Surrogate-model predictions

{"formula": "monoclinic ordered Hf0.5Zr0.5O2", "sg": "Pc, #7", "case": "O–B defect pair (O_Zr–B_Hf), ordered alloy phase", "xc": "ML-predicted HSE06 hybrid DFT", "remark": "shallow levels aren't counted", "transition level below conduction band (-1/-2) [eV]": 2.24}
{"formula": "hexagonal BN", "case": "vacancy–Ga defect pair (V_N–Ga_B)", "xc": "ML-HSE06 hybrid DFT", "remark": "shallow levels aren't counted", "transition level below conduction band (0/-1) [eV]": 1.77}
{"formula": "hexagonal GeO2", "case": "Mo–I defect pair (Mo_Ge–I_O)", "xc": "ML-HSE06 hybrid DFT", "remark": "shallow levels aren't counted", "transition level below conduction band (+1/0) [eV]": 0.8}
{"formula": "zinc-blende SiC", "case": "Sb–Cl defect pair (Sb_C–Cl_C)", "xc": "ML-estimated HSE06 hybrid DFT", "remark": "shallow levels aren't counted", "transition level below conduction band (+3/+2) [eV]": 0.98}
{"formula": "rhombohedral LaAlO3", "case": "Sn–C defect pair (Sn_La–C_O)", "xc": "estimated HSE06 hybrid DFT", "remark": "shallow levels aren't counted", "transition level below conduction band (+7/+5) [eV]": 3.99}
{"formula": "zinc-blende InP", "case": "O–Ni defect pair (O_i–Ni_i)", "xc": "ML-predicted HSE06 hybrid DFT", "remark": "shallow levels aren't counted", "transition level below conduction band (+2/+1) [eV]": 1.09}
{"formula": "wurtzite GaN", "sg": "P63mc", "case": "As on N's site next to Ta on Ga's site", "xc": "surrogate HSE06 hybrid DFT", "remark": "shallow levels aren't counted", "transition level below conduction band (+1/0) [eV]": 0.38}
{"formula": "theta-Al2O3", "sg": "C2/m, #12", "case": "Ni–Sc defect pair (Ni_i–Sc_Al)", "xc": "ML-estimated HSE06 hybrid DFT", "remark": "shallow levels aren't counted", "transition level below conduction band (+1/0) [eV]": 2.99}
{"formula": "m-HfO2", "case": "N–La defect pair (N_i–La_Hf)", "xc": "ML-predicted HSE06 hybrid DFT", "remark": "shallow levels aren't counted", "transition level below conduction band (+3/+2) [eV]": 5.38}
{"formula": "monoclinic ZrO2", "sg": "P21/c", "case": "In on Zr's site next to N on O's site", "xc": "estimated HSE06 hybrid DFT", "remark": "shallow levels aren't counted", "transition level below conduction band (+1/-2) [eV]": 3.07}
{"formula": "beta-Ga2O3", "sg": "C2/m, #12", "case": "Cl–W defect pair (Cl_i–W_Ga)", "xc": "ML-predicted HSE06 hybrid DFT", "remark": "shallow levels aren't counted", "transition level below conduction band (+2/+1) [eV]": 1.8}
{"formula": "2H-WSe2", "sg": "P63/mmc", "case": "Al on W's site next to Zr on W's site", "xc": "ML-predicted HSE06 hybrid DFT", "remark": "shallow levels aren't counted", "transition level below conduction band (-1/-2) [eV]": 0.91}
{"formula": "hafnon (HfSiO4)", "case": "W–K defect pair (W_Si–K_Hf)", "xc": "surrogate HSE06 hybrid DFT", "remark": "shallow levels aren't counted", "transition level below conduction band (-4/-5) [eV]": 0.04}
{"formula": "diamond-cubic Ge", "case": "Cl–vacancy defect pair (Cl_i–V_Ge)", "xc": "surrogate HSE06 hybrid DFT", "remark": "shallow levels aren't counted", "transition level below conduction band (-1/-2) [eV]": 0.19}
{"formula": "cubic BAs", "sg": "F-43m, #216", "case": "vacancy–Ga defect pair (V_B–Ga_B)", "xc": "ML-predicted HSE06 hybrid DFT", "remark": "shallow levels aren't counted", "transition level below conduction band (-1/-2) [eV]": 0.65}